A machine-learned model estimated all of the following values to approximate the stated functional; they are not calculations or measurements. Some random noise has been added.

In this work, the segregation energy per dopant atom for interstitial Li in the interfacial region of Pd/Si(111) (remark: an idealized interface) at the estimated r2SCAN level is -0.6 eV.
The dopant segregation energy (best interface site relative to the semiconductor interior, negative if the interface is preferred) obtained with estimated r2SCAN for a substitutional Mg atom at the interface of Si(001) with an overlayer of Ca (remark: an idealized interface) is -3.0 eV.
Note on Cr3Ga on Si(111) with an extra Ru atom between lattice sites at the interface (remark: an idealized interface): interface segregation energy with estimated r2SCAN is -2.44 eV.
For the energy of segregation (dopant at the optimal interface site minus dopant in the semiconductor) for the Ti5Sn3 (relaxed from COD 1541129)/Si(111) heterointerface hosting a single Au interstitial (remark: an idealized interface), the estimated r2SCAN value is -3.08 eV.
We report the estimated r2SCAN segregation energy for the amorphous HfSiO4/Si(001) interface with an interstitial Nb atom (remark: an idealized interface; a learned potential made the glass) as about 0.77 eV.
The estimated r2SCAN number for the interfacial segregation energy (energy at the preferred interface site, taking the semiconductor interior as zero) of a substitutional C atom placed at the Cr3Si-on-Si(001) interface (remark: an idealized interface) is -1.24 eV.
The value we adopt for the estimated r2SCAN interface segregation energy of an extra Ru atom between lattice sites located at the Si(001)/NiGe boundary (remark: an idealized interface) is -2.5 eV.
As for Cl at an interstitial site sitting between the W film and the Si(111) surface (remark: an idealized interface), the energy of segregation (dopant at the optimal interface site minus dopant in the semiconductor) with estimated r2SCAN comes out at -2.39 eV.
